Within ML-r²SCAN+rVV10, P2 Pt1 S6 [R3] is found to have a conduction-band effective mass of 1.43 m_0.

Au2 Cu1 S4 Ta1 [P-42m] was studied in ML-DFT (r2SCAN), where its conduction-band effective mass equals 0.42 m_0.

As1 Ca2 P1 Zn1 [Cmc21] was studied in ML-DFT (r2SCAN), where its conduction-band effective mass equals 0.38 m_0.

Hf1 Mg12 O18 V4 [P2/m] was studied in ML-r²SCAN+U, where its conduction-band effective mass equals 0.53 m_0.